Estimated by a model fitted to DFT

Crystal & Symmetry & System & Functional & Remark & Result \\
\hline
bixbyite In2O3 & Ia-3 & Sn on the In site beside substitutional Be on the In sublattice & ML-estimated HSE06 & shallow levels aren't counted & position of the +1/0 level above the VBM 0.86 eV \\
corundum (Al2O3) & - & 1NN complex of the P-on-Al substitution with a single O vacancy & ML-predicted HSE06 & shallow levels aren't counted & transition level above valence band (0/-1) 5.8 eV \\
rutile (TiO2) & - & Ti vacancy directly beside the V_Ti defect & ML-predicted HSE06 & shallow levels aren't counted & (-4/-8) level measured from the valence band maximum 1.4 eV \\
alpha-quartz GeO2 & P3121 & Hf_Ge-Li_Ge complex & ML-HSE06 & shallow levels aren't counted & transition level for -1/-2 relative to the VBM 3.43 eV \\
ZB GaAs & - & 1NN complex of one Fe atom in place of a host Ga atom with substitutional S on the As site & ML-HSE06 & shallow levels aren't counted & thermodynamic charge transition level (+1/0) from the valence band 0.04 eV \\
fluorite CaF2 & - & first-neighbour pair formed by Si at a site normally held by Ca and the Al-on-Ca substitution & estimated HSE06 & shallow levels aren't counted & +1/-1 ionization level above the VBM 7.96 eV \\
wurtzite AlN & - & nearest-neighbor pair of a Mn interstitial and Ti on the Al site & ML-predicted HSE06 & shallow levels aren't counted & thermodynamic charge transition level (+3/+2) from the valence band 1.24 eV \\
romarchite (SnO) & - & In-on-Sn substitution with Ag substituting for Sn as its nearest neighbour & ML-HSE06 & shallow levels aren't counted & energy of the -1/-2 transition above the valence band top 0.45 eV \\
wurtzite GaN & - & interstitial Ga next to interstitial H & ML-estimated HSE06 & shallow levels aren't counted & transition level for +4/+2 relative to the VBM 0.91 eV \\
α-quartz SiO2 & - & Ge on the Si sublattice with interstitial Li as its nearest neighbour & ML-HSE06 & shallow levels aren't counted & +1/-1 thermodynamic level (from VBM) 5.45 eV \\
m-ZrO2 & - & complex of La substituting for Zr and a single B atom replacing Zr at nearest-neighbour separation & ML-estimated HSE06 & shallow levels aren't counted & transition level above valence band (-1/-2) 1.54 eV \\
rutile SnO2 & P42/mnm & nickel in place of one tin atom paired with an iron atom at an interstitial site & ML-estimated HSE06 & shallow levels aren't counted & thermodynamic charge transition level (0/-1) from the valence band 2.65 eV \\